Task: estimate the ML-r2SCAN result for RhCaAlO4 (No. 11).
Answer: predicted energy gap 1.5 eV

Task: estimate the ML-r2SCAN result for Hf2CuSiAl2 (C2/m).
Answer: predicted energy gap 0.0 eV

Q: What does ML-r2SCAN give for La8Y (I4/mmm)?
A: The predicted energy gap is 0.0 eV.

Task: estimate the ML-r2SCAN+rVV10 result for Ti2GaAsO8 (No. 51).
Answer: predicted energy gap 1.7 eV

Q: What does ML-r2SCAN give for IrNi6Cu5Mg3Cs3 (No. 166)?
A: The predicted energy gap is 0.0 eV.

Q: What does ML-r2SCAN give for Nb2TiMgSr4O12 (No. 25)?
A: The predicted energy gap is 2.7 eV.

Task: estimate the ML-r2SCAN result for GaPtAs (No. 216).
Answer: predicted energy gap 0.0 eV

Task: estimate the ML-r2SCAN+rVV10 result for CrMn2Sb4SeS9 (No. 1).
Answer: predicted energy gap 0.6 eV